# Properties predicted by machine learning for known or invented materials (not first-principles results)

a-BaTeS (atomic ratio Ba:Te:S = 64:34:2) | ML-DFT (r2SCAN) (remark: a learned potential made the glass) | static dielectric constant: 17.4
Be2Al9Zn2Te3Se3S7 [C2], at 300 K | ML-DFT (r2SCAN) | κ_lat without phonon-isotope scattering: 9.3 W/mK
nickel ferrite (NiFe2O4) [Imma], (110) surface | ML-DFT (r2SCAN) | Ead of H using r²SCAN: -1.72 eV
Co2TiGa [Pnma], (110) surface | ML-DFT (r2SCAN) | surface formation energy: 2.06 J m⁻²
Ca4ZnO5 [R-3m] | ML-DFT (r2SCAN) | estimated energy band gap: 3.93 eV
a-Si23.7Sr14.5O61.8 | ML-r2SCAN+rVV10 (remark: a learned potential made the glass) | formation energy per atom (E_form): -3.15 eV atom⁻¹
Mo (110) contact to SnS monolayer | ML-r2SCAN+rVV10 | unrelaxed work of separation W_sep: 3.93 J m⁻²
HfNi9P2 [Pnma], (210) surface | ML-DFT (r2SCAN) | surface formation energy: 2.08 J m⁻²
monoclinic lanthanum oxyorthosilicate, V_O center | ML-hybrid DFT (HSE06) (remark: further charges may be stable) | (0/-) level relative to the valence band maximum: 5.72 eV
Sr6Li2Ir7Rh3O30 [P4mm] | ML-r2SCAN, quasi-harmonic to first order | r²SCAN orientation-averaged coefficient of linear thermal expansion at 300 K: 7.9 10⁻⁶/K
Ag3SbS4 [Pmn21] | ML-DFT (r2SCAN) (remark: without LO-TO splitting) | ω_max(Γ): 357 1/cm
Cs3Hf3Ni3B2S11 [P-1] | ML-r2SCAN, without spin-orbit coupling, over all directions | CBM effective mass: 3.8 m₀
Ca3Fe2O5 [Cmmm] | ML-r2SCAN+U | CBM effective mass: 0.82 m₀
TiNZn [P-3m1] | ML-DFT (r2SCAN) | plasma frequency ωp: 3.93 eV
Li2Sc2PdS5 [Immm] | ML-HSE06 with spin-orbit coupling where it matters | CBM effective mass: 0.49 m₀
Cd (0001) contact to phosphorene monolayer | ML-r2SCAN+rVV10 with HSE06 band edges (remark: this method failed a lab check) | ΦBn: 0.28 eV